Machine-learning estimates for materials that may not exist:

[ML-r2SCAN meta-GGA] Cr9 In7 S24 (space group Pn-3), 300 K: isotopically pure lattice thermal conductivity = 6.7 W/(m K)